Approximate values: calculated results with some random noise added.

For N on C's site next to O on C's site in 4H-SiC (P63mc), the pair binding energy (isolated defects minus complex) for neutral pair from neutral constituents at the approximate HSE06 level of theory is 1.0 eV.
[approximate HSE06] The pair binding energy (isolated defects minus complex) for neutral pair from neutral constituents for an interstitial H atom paired with a Si substitutional on Y in bixbyite Y2O3 is about 3.36 eV.
As for a LuVO4 (100)/trigonal La2O3 (01-11) junction, the conduction-band edge of the film above that of the substrate with approximate r²SCAN+rVV10 with HSE06 band edges comes out at -2.47 eV.
Based on approximate HSE06, the ΔEm for migration in the (0 0 1) plane for vanadium diffusing interstitially in wurtzite ZnO (q = +2, unpaired electrons: 3) (remark: In r2SCAN a form with the displaced host atom further from the guest, or the host further rearranged, lies up to 0.2 eV below the lowest compact form; At the lowest form or the saddle a carrier is only weakly bound, and spreads over much of the supercell) is estimated at about 1.5 eV.
With approximate PBE0, the pair binding energy (isolated defects minus complex) for F_O^{1+} + N_O^{0} -> (F_O–N_O)^{1+} for a N substitutional on O paired with a F substitutional on O in cubic Y2O3 (Ia-3) is about 0.55 eV.
Entry for a native O interstitial paired with a Zr substitutional on Ga in monoclinic Ga2O3: approximate HSE06 metastable (1+/0) charge transition level below the CBM = 1.81 eV.
Note that the approximate r2SCAN migration barrier along [1 0 1] for As diffusing interstitially in monoclinic ZrO2 (q = +5) is 3.07 eV.
[approximate r²SCAN+rVV10] The unrelaxed separation energy per unit area for monolayer PtSe2 on Re(0001) is about 1.3 J m⁻².
The approximate r2SCAN prediction for the upper bound on the 3D migration barrier of Pt diffusing interstitially in β-Ga2O3 (q = +2) is 2.8 eV.
Note that the approximate r2SCAN segregation energy from bulk Ge for Na as an interstitial at the interface of GaAs on Ge(001) (1.55×10¹⁴ per cm²) is -0.12 eV.
System: Ru2B3 on α-Ga2O3(0001) (remark: this method failed its lab check); functional: approximate r²SCAN with HSE06 band edges; barrier height ΦBp: about 4.14 eV.
